Estimates for ideal, clean interfaces

## Co2FeSi(111) [Fm-3m] deposited on ZrC(100) [Fm-3m]
ML-estimated r2SCAN+rVV10 results
work of separation: 3.7 J/m^2

## Nb3Ge(100) [Pm-3n] deposited on PdGa(100) [P213]
ML-estimated r2SCAN+rVV10 results
work of separation: 3.7 J/m^2

## Y2C(10-14) [R-3m] deposited on La2SiO5(100) [P21/c]
ML-estimated r2SCAN+rVV10 results
remark: this method failed a lab check: work of separation
work of separation: 1.5 J/m^2

## Sr(10-11) [P63/mmc] deposited on SrMg2Bi2(0001) [P-3m1]
ML-estimated r2SCAN+rVV10 results
remark: this method failed a lab check: work of separation
work of separation: 0.9 J/m^2

## CoPt(001) [P4/mmm] deposited on CdTe(100) [F-43m]
ML-estimated r2SCAN+rVV10 results
remark: this method failed a lab check: work of separation
work of separation: 2 J/m^2

## Fddd TiSi2(001) on R-3m Pt3Te4(0001)
ML-estimated r2SCAN+rVV10 results
work of separation: 1.1 J/m^2

## WN(0001) [P-6m2] deposited on AlSb(111)B [F-43m]
ML-estimated r2SCAN+rVV10 results
remark: this method failed a lab check: work of separation
work of separation: 3.4 J/m^2

## BaGeF6(01-12) [R-3m] deposited on KDyS2(10-14) [R-3m]
ML-estimated r2SCAN+rVV10 results
work of separation: 0.6 J/m^2

## CuAu3(110) [Pm-3m] deposited on Pt2Si3(0001) [P63/mmc]
ML-estimated r2SCAN+rVV10 results
work of separation: 2.5 J/m^2

## Fm-3m Rh(100) on Fmmm Cs2P3(001)
ML-estimated r2SCAN+rVV10 results
remark: this method failed a lab check: work of separation
work of separation: 0.6 J/m^2

## V3S(100) [I-42m] deposited on SrHCl(001) [P4/nmm]
ML-estimated r2SCAN+rVV10 results
remark: this method failed a lab check: work of separation
work of separation: 0.8 J/m^2

## BaTiO3(010) [Amm2] deposited on Bi2Al4O9(100) [Pbam]
ML-estimated r2SCAN+rVV10 results
work of separation: 1.1 J/m^2

## Pt(100) [Fm-3m] deposited on Ba2Nb5O9(001) [P4/mmm]
ML-estimated r2SCAN+rVV10 results
work of separation: 2.2 J/m^2

## V2C(010) [Pbcn] deposited on GeO2(100) [P42/mnm]
ML-estimated r2SCAN+rVV10 results
remark: this method failed a lab check: work of separation
work of separation: 3.2 J/m^2

## PbZrO3(001) [Pbam] deposited on ZnIn2Se4(001) [I-4]
ML-estimated r2SCAN+rVV10 results
work of separation: 1.2 J/m^2

## NdOCl(001) [P4/nmm] deposited on CoAsS(010) [Pca21]
ML-estimated r2SCAN+rVV10 results
work of separation: 0.8 J/m^2